ML estimates for possibly hypothetical materials (not simulated directly)

According to ML-r²SCAN, Rh2VY5 (space group I4/mcm) has an unscreened plasma frequency of 1.9 eV.
According to ML-DD-RSH-CAM, the Se vacancy in SiSe2 (space group Pna21) (remark: further charges may be stable) has a (0/-) charge transition level above the VBM of 2.8 eV.
At the ML-r²SCAN level, BaTiO6Te (space group P21/c) (remark: without LO-TO splitting) shows a highest Γ-point phonon frequency of 817 1/cm.
According to ML-r2SCAN+rVV10 with HSE06 band edges, TiH2 (101) [I4/mmm] on top of Ba3In2O6 (001) [I4/mmm] (remark: this method failed a lab check) has an E_c − E_F at the interface of -0.4 eV.